Predictions of a model fitted to DFT for real and hypothetical materials:

With ML-r2SCAN meta-GGA, we obtain for BiCd2VO6 (No. 1) a density of states effective mass for electrons of 3.6 m_0.
Calculations on CsYCrCl6 (No. 5) with ML-r²SCAN+U+rVV10 yield a density of states effective mass for electrons of 8.7 m_0.
Calculations on K6YMgTlTe6 (R-3m) with ML-r²SCAN+rVV10 yield a density of states effective mass for electrons of 2.10 m_0.
Calculations on Ba3Tb2O6 (No. 136) with ML-r2SCAN meta-GGA yield a density of states effective mass for electrons of 0.82 m_0.